Co6Y12Ge (space group No. 204) by ML-DFT-r2SCAN -> magnetization 0.023 T